Q: What does ML-r2SCAN+rVV10 give for hexagonal YB2(11-20)/double perovskite Ca3WO6(010) (remark: this method failed a lab check)?
A: The work of interfacial separation is 2.10 J m⁻².

Q: What does ML-r2SCAN give for orthorhombic Sc2Zn7Co3Pd7 (space group Immm)?
A: The predicted band-gap energy is 0.00 eV.

Q: What does an ML model of a dielectric-dependent hybrid+SOC give for a PbZr0.25Hf0.75O3/BaSnO3 heterostructure on SrTiO3(001) (remark: this method failed a lab check)?
A: The conduction band offset of BaSnO3 with respect to PbZr0.25Hf0.75O3 is -0.85 eV.

Q: What does ML-r2SCAN+rVV10 give for amorphous B47Si47Zr6 oxide (remark: a learned potential made the glass)?
A: The Young's modulus (Y) is 42.3 GPa.

Q: What does an ML model of a dielectric-dependent hybrid+SOC give for NaSbO3/Sr0.5Pb0.5TiO3 on SrTiO3(001) (remark: this method failed a lab check)?
A: The valence band offset of NaSbO3 with respect to Sr0.5Pb0.5TiO3 is -1.94 eV.

Q: What does ML-r2SCAN give for monoclinic Mg3Zr8Sc4Ag (space group P2/m)?
A: The predicted band-gap energy is 0.00 eV.

Task: estimate the ML-r2SCAN+rVV10 result for orthorhombic Rb4UAl2IrS9 (space group Pna21).
Answer: K_0 29.5 GPa

Q: What does ML-r2SCAN+rVV10 with HSE06 band edges give for P63mc AlN(10-10) on P42/mnm MnO2(100)?
A: The valence band offset of AlN with respect to MnO2 is 0.08 eV.

Q: What does ML-r2SCAN give for the orthorhombic BaLa2GeN4(0 0 1) surface (space group Cmcm)?
A: The surface energy σ is 0.84 J m⁻².

Q: What does ML-r2SCAN give for Hf3Mn on top of a-Al2O3, with 2 O/nm² at the interface (remark: a learned potential made the glass)?
A: The work of separation with slabs frozen at the interface geometry is 3.40 J m⁻².

Task: estimate the ML-r2SCAN result for trigonal ordered Ba0.5Sr0.5CO3 (space group P321).
Answer: electronic part of the relative permittivity at the r²SCAN level 2.65

Q: What does ML-r2SCAN give for crystalline Ti3MoC4 on top of a-ZrO2, with 7 O/nm² at the interface (remark: a learned potential made the glass; this method failed a lab check)?
A: The effective work function of the metal on the dielectric is 3.87 eV.